Properties predicted by machine learning for possibly hypothetical materials (not simulated directly):

Crystal  Symmetry  Method  Remark  Result
silicon boron oxynitride glass (B/(Si+B) = 0.46, N/(N+O) = 0.42)  -  ML-r2SCAN with HSE06's shift  a learned potential made the glass; this method failed a lab check  estimated E_Tauc 5.17 eV
Ti2Co2Ag  #35  ML-DFT (r2SCAN)  -  ρ(300 K) 35.7 μΩ·cm